# Output of a DFT surrogate

Formula	Symmetry	System	Functional	Result
Be₂In₂Ga₄SiS₁₁	P1̄	-	ML-r2SCAN	mean electron mass 1.02 m_e
CsCo₂As₂(011̄)	P1̄	-	ML-r2SCAN	surface energy 0.35 J/m2
Ca₃FeGaO₆	P3	at 300 K	ML-r²SCAN+U	isotopically pure lattice thermal conductivity 3.17 W/(m K)
GeTc₂O₆(110)	P4₂/mnm	-	ML-r2SCAN	ionization energy 6.26 eV